stack of two HfTeSe monolayers
functional: ML-r2SCAN+rVV10
remark: this method failed a lab check
W_sep: 0.287 J/m²

stack of two LuPS4 monolayers
functional: ML-r2SCAN+rVV10
remark: this method failed a lab check
W_sep: 0.228 J/m²

bilayer Na2Sn(OH)6
functional: ML-r2SCAN+rVV10
remark: this method failed a lab check
W_sep: 0.434 J/m²

stack of two CrP2S7 monolayers
functional: ML-r2SCAN+rVV10
remark: this method failed a lab check
W_sep: 0.222 J/m²

stack of two IrI3 monolayers
functional: ML-r2SCAN+rVV10
remark: this method failed a lab check
W_sep: 0.251 J/m²

stack of two HfNBr monolayers
functional: ML-r2SCAN+rVV10
remark: this method failed a lab check
W_sep: 0.254 J/m²

stack of two MnSb2F12 monolayers
functional: ML-r2SCAN+rVV10
remark: this method failed a lab check
W_sep: 0.279 J/m²

stack of two Zn(SH)2 monolayers
functional: ML-r2SCAN+rVV10
remark: this method failed a lab check
W_sep: 0.317 J/m²

stack of two InTe monolayers
functional: ML-r2SCAN+rVV10
remark: this method failed a lab check
W_sep: 0.229 J/m²

stack of two Ni2PTe2 monolayers
functional: ML-r2SCAN+rVV10
remark: this method failed a lab check
W_sep: 0.361 J/m²

stack of two ZnCl2O6 monolayers
functional: ML-r2SCAN+rVV10
remark: this method failed a lab check
W_sep: 0.348 J/m²

stack of two AlHgTe monolayers
functional: ML-r2SCAN+rVV10
remark: this method failed a lab check
W_sep: 0.273 J/m²

bilayer Cd3Te4
functional: ML-r2SCAN+rVV10
remark: this method failed a lab check
W_sep: 0.311 J/m²

bilayer V3SnTe6
functional: ML-r2SCAN+rVV10
remark: this method failed a lab check
W_sep: 0.357 J/m²

bilayer AgV
functional: ML-r2SCAN+rVV10
remark: this method failed a lab check
W_sep: 0.417 J/m²

bilayer Bi2S3
functional: ML-r2SCAN+rVV10
remark: this method failed a lab check
W_sep: 0.271 J/m²